Q: What does ML-r2SCAN with HSE06 band edges give for YNi3 on top of AlGaN2(10-10) (remark: this method failed a lab check)?
A: The Schottky barrier Φ_n is 2.11 eV.

Q: What does ML-HSE06 hybrid DFT give for Sb12Y5Te28 in P1, #1?
A: The estimated bandgap is 0.00 eV.

Task: estimate the ML-r2SCAN meta-GGA result for the (110) surface plane of manganese(II) orthogermanate in I-42d, #122 (from the bulk band edges).
Answer: valence band maximum below the vacuum level 6.65 eV

Q: What does ML-r2SCAN meta-GGA give for NbV7Rh3Se18 in I4mm, #107?
A: The rigidity modulus is 38.9 GPa.

Q: What does ML-r2SCAN meta-GGA give for Fr2Mg7NbGeO12 in C2?
A: The static ε_r is 11.2.

Q: What does ML-r2SCAN+rVV10 give for the (100) surface plane of Cs2Ca2O3 in I213, #199?
A: The valence band maximum below the vacuum level is 2.40 eV.

Q: What does ML-r2SCAN+U give for NaFeGa4O8 in Cm, #8?
A: The rigidity modulus is 73 GPa.

Task: estimate the ML-r2SCAN meta-GGA result for amorphous Al77Si23 oxynitride with 32% N (remark: a learned potential made the glass).
Answer: E_form -2.41 eV/atom

Q: What does ML-r2SCAN meta-GGA give for amorphous Si67Ti33 oxide (remark: a learned potential made the glass)?
A: The E_form is -2.94 eV/atom.

Q: What does ML-r2SCAN+rVV10 give for the (10-12) surface plane of Pd25P9 in P-3, #147?
A: The E_surf is 1.65 J m-2.

Task: estimate the ML-HSE06 hybrid DFT result for amorphous Sb90Y6Al4 oxide (remark: a learned potential made the glass).
Answer: estimated E_g (with band tails) 3.50 eV

Q: What does ML-r2SCAN meta-GGA give for Ni2PtSi6 in Pna21, #33?
A: The rigidity modulus is 72 GPa.

Task: estimate the ML model of a learned potential result for amorphous Si54Sr38Ti8 oxide.
Answer: specific mass 3.31 g/cm3

Task: estimate the ML-r2SCAN meta-GGA result for the (111) surface plane of Ba2NdSbO6 in Fm-3m, #225 (from the bulk band edges) (remark: 4f levels left out).
Answer: valence band maximum below the vacuum level 3.04 eV

Q: What does an ML model of a dielectric-dependent hybrid + spin-orbit coupling give for the interface of BiGaO3 with Ba0.5Sr0.5Zr0.25Sn0.75O3 on a (001) PbZr0.5Ti0.5O3 substrate (remark: this method failed a lab check)?
A: The conduction band offset E_c(Ba0.5Sr0.5Zr0.25Sn0.75O3) − E_c(BiGaO3) is 0.75 eV.

Task: estimate the ML-r2SCAN+rVV10 result for Co2FeAl(110)/tetragonal BaTiO3(100) (remark: this method failed a lab check).
Answer: interface separation energy 1.75 J m-2